Calculated results with some random noise added

{"formula": "silicon", "case": "zinc–sodium complex (Zn_Si–Naᵢ)", "xc": "approximate HSE", "E_bind ((Zn_Si-Naᵢ)[0] from Zn_Si[-] + Naᵢ[+], isolated defects minus complex) [eV]": 0.74}
{"formula": "zinc(II) oxide", "case": "aluminum–silicon complex (Al_Zn–Si_Zn)", "xc": "approximate HSE", "E_bind ((Al_Zn-Si_Zn)[3+] from Al_Zn[+] + Si_Zn[2+], isolated defects minus complex) [eV]": -0.98}
{"formula": "4H-silicon carbide", "case": "carbon divacancy (V_C–V_C)", "xc": "approximate HSE", "E_bind ((V_C-V_C)[2-] from V_C[-] + V_C[-], isolated defects minus complex) [eV]": 1.95}
{"formula": "monoclinic HfO2", "sg": "P21/c", "case": "Ba on Hf's site next to S on O's site", "xc": "approximate HSE", "E_bind ((Ba_Hf-S_O)[0] from Ba_Hf[2-] + S_O[2+], isolated defects minus complex) [eV]": 1.84}
{"formula": "wurtzite AlN", "sg": "P63mc", "case": "Ga on Al's site next to a vacancy of N", "xc": "approximate HSE", "E_bind (neutral pair from neutral constituents, isolated defects minus complex) [eV]": 0.74}
{"formula": "gallium(III) nitride", "case": "calcium–hydrogen complex (Ca_Ga–Hᵢ)", "xc": "approximate HSE", "E_bind ((Ca_Ga-Hᵢ)[0] from Ca_Ga[-] + Hᵢ[+], isolated defects minus complex) [eV]": 1.47}
{"formula": "θ-aluminum oxide", "case": "gallium–silicon complex (Ga_Al–Si_Al)", "xc": "approximate HSE", "E_bind (E_F at midgap, isolated defects minus complex) [eV]": 0.04}
{"formula": "bixbyite scandia", "case": "fluorine–silicon complex (F_O–Si_Sc)", "xc": "approximate HSE", "E_bind ((F_O-Si_Sc)[2+] from F_O[+] + Si_Sc[+], isolated defects minus complex) [eV]": 0.56}